Ca2CuZn2P3 [P63/mmc], (0001) slab, from the bulk band edges; ML-HSE06 hybrid DFT; ionization potential (IP): 4.01 eV
PdCu contact on Si(111); ML-r2SCAN with HSE06 band edges (remark: this method failed a lab check); Schottky barrier Φ_n: 0.61 eV
ordered ZrSn0.5Si1.5 [C2221]; ML-r2SCAN meta-GGA; modulus of elasticity in shear: 88 GPa
Sb(0001) on Y2SiO5(001) (X2 oxyorthosilicate structure); ML-r2SCAN+rVV10 with HSE06 band edges; Schottky barrier Φ_n: 3.79 eV
alumotantite (AlTaO4), neutral v_O center, O-rich regime; ML-r2SCAN meta-GGA; E_form: 6.87 eV
tantalum in rhodium at 800 K; ML-r2SCAN meta-GGA; intergranular segregation free energy: -0.18 eV
a-Ag–In–Ge–S (28 at.% Ag, 19 at.% In, 41 at.% Ge and 12 at.% S); ML-r2SCAN+rVV10 (remark: a learned potential made the glass); formation energy E_f: 0.07 eV per atom
monolayer arsenene on VN(100); ML-r2SCAN+rVV10 with HSE06 band edges (remark: this method failed a lab check); Schottky barrier Φ_n: 0.35 eV